Machine-learning estimates, not calculations

* Gd₂BiO₂ (001) [I4/mmm] on TiAl (001) [P4/mmm]: surrogate r2SCAN+rVV10 W_sep 4 J m-2
* P4/mmm TaRu(111) on Fddd TiGe2(111): surrogate r2SCAN+rVV10 W_sep 3.86 J m-2
* P63/mmc LaSeF(10-10) on F-43m GaAs(110): surrogate r2SCAN+rVV10 W_sep 0.43 J m-2
* CdS (110) [F-43m] on NdOCl (001) [P4/nmm]: surrogate r2SCAN+rVV10 W_sep 0.4 J m-2
* Pd₂₀Te₇ (11-20) [R-3] on Ti (10-10) [P6₃/mmc]: surrogate r2SCAN+rVV10 W_sep 4.31 J m-2
* I4/mmm PbF4(001) on Fm-3m RbBr(100): surrogate r2SCAN+rVV10 W_sep 0.33 J m-2
* LaCuO₃ (11-20) [R-3c] on CuAu (110) [P4/mmm]: surrogate r2SCAN+rVV10 W_sep 1.74 J m-2
* Fm-3m TiN(100) on Immm Na2PtO2(001): surrogate r2SCAN+rVV10 (remark: this method failed a lab check: work of separation) W_sep 0.9 J m-2
* CsPbBr₃ (010) [Pnma] on NaCl (110) [Fm-3m]: surrogate r2SCAN+rVV10 W_sep 0.43 J m-2
* ScS (100) [Fm-3m] on Ir₃Si₄ (100) [Pnma]: surrogate r2SCAN+rVV10 W_sep 1.99 J m-2
* Hf₂Si (211) [I4/mcm] on Ac₂O₃ (0001) [P-3m1]: surrogate r2SCAN+rVV10 (remark: this method failed a lab check: work of separation) W_sep 1.65 J m-2
* Cu₃TaSe₄ (100) [P-43m] on PdS₂ (001) [Pbca]: surrogate r2SCAN+rVV10 W_sep 0.58 J m-2
* V₃Si (100) [Pm-3n] on TlBiTe₂ (10-14) [R-3m]: surrogate r2SCAN+rVV10 (remark: this method failed a lab check: work of separation) W_sep 2.36 J m-2
* I41md NbP(001) on Fm-3m ZrB12(100): surrogate r2SCAN+rVV10 W_sep 4.14 J m-2
* PtGeSe (010) [Pca2₁] on OsP₂ (101) [Pnnm]: surrogate r2SCAN+rVV10 W_sep 2.24 J m-2
* ZrB₂ (0001) [P6/mmm] on PbI₂ (0001) [P6₃mc]: surrogate r2SCAN+rVV10 (remark: this method failed a lab check: work of separation) W_sep 1.17 J m-2